Estimated by a model fitted to DFT

[ML-estimated r²SCAN+rVV10] film of tetragonal NbIr(110) on cubic Ba₃SnO(100): interfacial work of separation = 2.26 J m⁻²
[ML-estimated r²SCAN+rVV10] Pm-3m CuAu3(111) on Fm-3m CaSe(100) (remark: this method failed a lab check: work of separation): interfacial work of separation = 0.88 J m⁻²
[ML-estimated r²SCAN+rVV10] film of cubic Co₂FeAl(111) on rhombohedral KTbS₂(0001) (remark: this method failed a lab check: work of separation): interfacial work of separation = 0.45 J m⁻²
[ML-estimated r²SCAN+rVV10] Cmcm ZrSi(010) on P63/mmc PtSn(10-10): interfacial work of separation = 1.69 J m⁻²
[ML-estimated r²SCAN+rVV10] Fm-3m ZrB12(100) on Cmc21 Ca3Ti2O7(110) (remark: this method failed a lab check: work of separation): interfacial work of separation = 1.58 J m⁻²
[ML-estimated r²SCAN+rVV10] Pm-3m ScAl3(110) on Pm-3m SrTiO3(100) (remark: this method failed a lab check: work of separation): interfacial work of separation = 2.1 J m⁻²
[ML-estimated r²SCAN+rVV10] film of tetragonal Cu₂ZnSnS₄(001) on hexagonal GaN(112̄0): interfacial work of separation = 1.48 J m⁻²
[ML-estimated r²SCAN+rVV10] film of cubic Ti₃AlN(100) on tetragonal ZrH₂(101): interfacial work of separation = 2.51 J m⁻²